These calculated values have been blurred a little, so none is exact.

Q: What is the approximate HSE06 E_bind (positive means attraction) for neutral defects for Ge incorporated on the Si sublattice complexed with an interstitial K atom (Ge(Si)–Kᵢ) in α-quartz silica? A: 1.8 eV.
Next is Zn on Si's site next to interstitial Li in diamond cubic Si (Fd-3m), where approximate HSE06 puts the E_bind (positive means attraction) for neutral defects at 1.40 eV.
For reference, the approximate HSE06 E_bind (positive means attraction) for neutral defects for F incorporated on the O sublattice complexed with Zr incorporated on the Al sublattice (F(O)–Zr(Al)) in sapphire (alumina) is about 1.89 eV.
The approximate HSE06 result for the E_bind (positive means attraction) for neutral defects of Al on Zn's site next to Li on Zn's site in zinc-blende ZnSe (F-43m) is 3.32 eV.
System: La incorporated on the Zr sublattice complexed with Si incorporated on the Hf sublattice (La(Zr)–Si(Hf)) in ordered Hf₀.₅Zr₀.₅O₂ (Pc, atomically ordered alloy); functional: approximate HSE06; E_bind (positive means attraction) for neutral defects: about 1.02 eV.
As for Al incorporated on the Si sublattice complexed with Hf incorporated on the Si sublattice (Al(Si)–Hf(Si)) in beta-silicon nitride, the E_bind (positive means attraction) for neutral defects with approximate HSE06 comes out at 0.2 eV.
What does approximate HSE06 give for the E_bind (positive means attraction) for neutral defects of Ga incorporated on the In sublattice complexed with Zn incorporated on the In sublattice (Ga(In)–Zn(In)) in cubic indium oxide? about -0.22 eV.
The E_bind (positive means attraction) for neutral defects that approximate HSE06 assigns to La incorporated on the Ca sublattice complexed with a F-site vacancy (La(Ca)–V(F)) in calcium fluoride (Fm3̄m) is about 0.59 eV.
For C incorporated on the S sublattice complexed with Re incorporated on the W sublattice (C(S)–Re(W)) in 2H-tungsten disulfide (P6₃/mmc) (remark: the donor level of Re_W is probably too deep), the E_bind (positive means attraction) for neutral defects expected from approximate HSE06 is 0.95 eV.
The approximate HSE06 E_bind (positive means attraction) for neutral defects for interstitial H next to interstitial H in wurtzite ZnO (P63mc) is 0.06 eV.
The approximate HSE06 data give the E_bind (positive means attraction) for neutral defects for a P substitutional complexed with a Si self-interstitial (P(Si)–Siᵢ) in silicon (remark: P_Si–Si_i(0) has rearranged away from the named sites) as 1.7 eV.
[approximate HSE06] The E_bind (positive means attraction) for neutral defects for Mg on Ga's site next to N on As's site in zinc-blende GaAs (F-43m) is 1.5 eV.
